Within ML-HSE06 + spin-orbit coupling, an In₀.₁₈₇₅Al₀.₀₆₂₅Ga₀.₇₅As/Al₀.₀₆₂₅Ga₀.₉₃₇₅As heterostructure, strained to Zn₀.₆₈₇₅Cd₀.₃₁₂₅Se (001) (remark: this method failed a lab check) is found to have a CBM of Al₀.₀₆₂₅Ga₀.₉₃₇₅As relative to In₀.₁₈₇₅Al₀.₀₆₂₅Ga₀.₇₅As of 0.13 eV.